Zr(0001) on TiO2-ended BaTiO3(001) (cubic perovskite structure) by ML-r2SCAN+rVV10 with HSE06 band edges => φBn -0.06 eV
Sr4HfSiO8 in Cccm, #66, absolute temperature 300 K by ML-DFT (r2SCAN) => phonon thermal conductivity of the isotopically pure crystal 2.72 W/m-K
CoRh in Pmma, Co migration by the vacancy mechanism, path: the easiest by ML-r2SCAN on a learned potential's paths => diffusion barrier 1.09 eV
Ti5Sn3 on InP(100) by ML-DFT (r2SCAN) => interface energy -0.45 J/m²
Hf3YS in Cccm, #66 by ML-DFT (r2SCAN) => predicted Eg 0.00 eV
Ti2GeTe2 in P21, #4 by ML-DFT (r2SCAN) => ΔEf -0.68 eV atom⁻¹
Zr2Si on AlGaN2(000-1) by ML-r2SCAN with HSE06 band edges (remark: this method failed a lab check) => φBn 1.62 eV
YMnAl2 in Cmcm, #63 by ML-DFT (r2SCAN) => ħω_p 3.41 eV
Sr3HfO5 in Pmc21, #26 by ML-DFT (r2SCAN) => ΔEf -3.30 eV atom⁻¹
HgCd4S5 in I-4m2, #119 by ML-r2SCAN+rVV10 => G-modulus 15.3 GPa
Y3MoO7 in P-1 by ML-r2SCANh => ΔEf -3.38 eV atom⁻¹
bilayer InCl3 by ML-r2SCAN+rVV10 (remark: this method failed a lab check) => energy per unit area required to separate the layers 0.170 J/m²